Approximate values: calculated results with some random noise added.

If approximate HSE06 + SOC is used for an Al$_{0.4375}$In$_{0.5625}$Sb/Al$_{0.5625}$In$_{0.4375}$Sb heterostructure on a (001) In$_{0.5625}$Al$_{0.4375}$Sb substrate, the resulting VBO (In$_{0.5625}$Al$_{0.4375}$Sb − In$_{0.4375}$Al$_{0.5625}$Sb) is 0.1 eV.
Approximate HSE06 + SOC predicts the VBO (Hg$_{0.5}$Cd$_{0.3125}$Mg$_{0.1875}$Se − GaSb) for Hg0.5Cd0.3125Mg0.1875Se/GaSb on GaSb(110) to be -1.12 eV.
For a GaSb$_{0.5}$As$_{0.5}$/In$_{0.5}$Al$_{0.375}$Ga$_{0.125}$As heterostructure on a (001) InP substrate, we find the approximate HSE06 + SOC VBO (GaAs$_{0.5}$Sb$_{0.5}$ − In$_{0.5}$Al$_{0.375}$Ga$_{0.125}$As) to be 0.53 eV.
Density functional theory with approximate HSE06 + SOC puts the VBO (Al$_{0.125}$Ga$_{0.875}$N − Al$_{0.5625}$Ga$_{0.4375}$N) for a Ga$_{0.875}$Al$_{0.125}$N/Ga$_{0.4375}$Al$_{0.5625}$N heterostructure on a (10−10) GaN substrate (remark: this method failed a lab check: barrier for holes) at about 0.30 eV.
The predicted VBO (InAs$_{0.8125}$P$_{0.1875}$ − InAs$_{0.6875}$P$_{0.3125}$) for an InP$_{0.1875}$As$_{0.8125}$/InP$_{0.3125}$As$_{0.6875}$ heterostructure on a (001) GaSb substrate, using approximate HSE06 + SOC, is -0.04 eV.
For a GaAs/In$_{0.3125}$Al$_{0.5}$Ga$_{0.1875}$P heterostructure on a (001) GaAs substrate, the VBO (GaAs − In$_{0.3125}$Al$_{0.5}$Ga$_{0.1875}$P) expected from approximate HSE06 + SOC is 1.02 eV.
According to approximate dielectric-dependent hybrid + SOC, the VBO (β-Al$_{1.25}$In$_{0.25}$Ga$_{0.5}$O$_{3}$ − β-AlGaO$_{3}$) for a β-Al$_{1.25}$In$_{0.25}$Ga$_{0.5}$O$_{3}$/β-AlGaO$_{3}$ heterostructure on a (−201) β-Al$_{1.25}$In$_{0.25}$Ga$_{0.5}$O$_{3}$ substrate (remark: this method failed a lab check: barrier for holes) equals 0.08 eV.
Result for a Hg$_{0.25}$Mg$_{0.75}$S$_{0.0625}$Se$_{0.9375}$/Hg$_{0.0625}$Cd$_{0.5625}$Mg$_{0.375}$Se heterostructure on a (001) Hg$_{0.625}$Zn$_{0.375}$Se substrate, approximate HSE06 + SOC level, VBO (Hg$_{0.25}$Mg$_{0.75}$S$_{0.0625}$Se$_{0.9375}$ − Hg$_{0.0625}$Cd$_{0.5625}$Mg$_{0.375}$Se): -0.3 eV.
For an Al$_{0.5625}$Ga$_{0.4375}$As$_{0.6875}$Sb$_{0.3125}$/Ga$_{0.1875}$In$_{0.8125}$P heterostructure on a (001) InP substrate, we find the approximate HSE06 + SOC VBO (Al$_{0.5625}$Ga$_{0.4375}$As$_{0.6875}$Sb$_{0.3125}$ − In$_{0.8125}$Ga$_{0.1875}$P) to be about 0.60 eV.
The approximate HSE06 + SOC value of the VBO (InAs$_{0.75}$Sb$_{0.25}$ − InAs$_{0.625}$Sb$_{0.375}$) for an InSb$_{0.25}$As$_{0.75}$/InSb$_{0.375}$As$_{0.625}$ heterostructure on a (001) InAs substrate (remark: a layer has next to no gap) is about 0.14 eV.
In approximate dielectric-dependent hybrid + SOC, the VBO (AgNbO$_{3}$ − Sr$_{0.5}$Ca$_{0.5}$HfO$_{3}$) associated with an AgNbO$_{3}$/Ca$_{0.5}$Sr$_{0.5}$HfO$_{3}$ heterostructure on a (001) CaZrO$_{3}$ substrate is 1.16 eV.
